Estimated by a model fitted to DFT

* 4H-SiC, nearest-neighbor Ni_i–Mg_Si pair: surrogate hybrid DFT (HSE06) pairing energy (Mg_Si^- + Ni_i^0 -> (Mg_Si–Ni_i)^-, positive if bound) 1.62 eV